crystal & space group & case & functional & remark & result \\
\hline
PN$_{3}$H$_{6}$F$_{2}$ & P1 & - & ML-r2SCAN and r2SCAN+rVV10 & - & ε(0) 4.29 \\
kanonaite (MnAlSiO$_{5}$) & - & - & ML-r2SCAN+U & - & average electron effective mass 4.9 m_0 \\
film of Pd(111) on HfO$_{2}$(001) (tetragonal zirconia structure) & - & - & ML-r2SCAN+rVV10 & this method failed a lab check & work of separation W$_{sep}$ 1.23 J/m2 \\
As4Se2S3 & C2/c & - & ML-r2SCANh & without LO-TO splitting & ω$_{max}$(Γ) 380 cm^-1 \\
CaMn2F6 & P-31m & - & ML-r2SCAN+U & without LO-TO splitting & ω$_{max}$(Γ) 432 cm^-1 \\
film of CoAl(110) on In$_{2}$O$_{3}$(110) (bixbyite structure) & - & - & ML-r2SCAN+rVV10 with HSE06 band edges & - & Φ$_{Bn}$ -0.42 eV \\
Fr$_{2}$PdCl$_{4}$ & P4/mmm & - & ML-r2SCAN and r2SCAN+rVV10 & - & ε(0) 4.57 \\
HfTh$_{2}$O$_{6}$ & Pbcn & - & ML-r²SCAN & - & shear modulus 77 GPa \\
AuInTe2 & I-42m & - & ML-HSE & - & predicted band gap 1.69 eV \\
RbSrCdCl5 & #15 & - & ML-r2SCAN+rVV10 & - & formation energy per atom -2.16 eV atom⁻¹ \\
HfTi$_{2}$Sn$_{3}$Se$_{9}$ & Cc & (0 2 1) surface & ML-r²SCAN & - & ionization potential (IP) 5.29 eV \\
V11Ni2Pt2 & Pbca & (010) surface & ML-r²SCAN & - & electron work function 4.22 eV \\
trigonal CaCd$_{2}$P$_{2}$(0001)/trigonal GaPO$_{4}$(0001) heterojunction & - & - & ML-r2SCAN+rVV10 with HSE06 band edges & - & E$_{v}$(CaCd$_{2}$P$_{2}$) - E$_{v}$(GaPO$_{4}$) 3.31 eV \\
tetragonal Bi$_{2}$O$_{2}$Se(112)/orthorhombic BiInO$_{3}$(010) heterojunction & - & - & ML-r2SCAN+rVV10 with HSE06 band edges & - & E$_{v}$(Bi$_{2}$O$_{2}$Se) - E$_{v}$(BiInO$_{3}$) 1.07 eV \\
CuZn$_{3}$Te$_{4}$ & P$\bar{4}$3m & (2 1 0) surface & ML-r2SCAN+rVV10 & - & surface energy γ 0.57 J/m2 \\
film of Pt(111) on N-terminated TaN(11$\bar{2}$1) (ε-TaN structure) & - & - & ML-r2SCAN+rVV10 & this method failed a lab check & work of separation W$_{sep}$ 3.32 J/m2 \\
Ba$_{2}$AuLa & P4/mmm & - & ML-r²SCAN & - & shear modulus 11.4 GPa \\
HfZrZnCo$_{2}$Si$_{3}$W$_{2}$ & I4mm & - & ML-r²SCAN & - & formation energy per atom -0.46 eV atom⁻¹ \\
film of Mg(0001) on BP(110) (zinc blende type) & - & - & ML-r2SCAN+rVV10 with HSE06 band edges & - & Φ$_{Bn}$ 1.28 eV \\
InGa$_{3}$Se$_{5}$ & P1 & - & ML-r²SCAN & without LO-TO splitting & ω$_{max}$(Γ) 281 cm^-1 \\
film of Bi(0001) on LiYF$_{4}$(101) (scheelite type) & - & - & ML-r2SCAN+rVV10 & this method failed a lab check & work of separation W$_{sep}$ 0.20 J/m2 \\
fcc Co(100) on cubic BAs(100) & - & - & ML-r2SCAN+rVV10 with HSE06 band edges & this method failed a lab check & Φ$_{Bn}$ 1.46 eV \\
glassy La$_{2}$O$_{3}$/Ta$_{2}$O$_{5}$-doped SiO$_{2}$ (8.8 mol% La$_{2}$O$_{3}$ and 8.8 mol% Ta$_{2}$O$_{5}$) & - & - & an ML model of a learned potential & - & density ρ 3.57 g cm⁻³ \\
monoclinic InGa$_{3}$N$_{4}$(010) [wurtzite (11-20)] with a cubic GaAs(110) overlayer & - & - & ML-r2SCAN+rVV10 & this method failed a lab check & work of separation W$_{sep}$ 1.12 J/m2 \\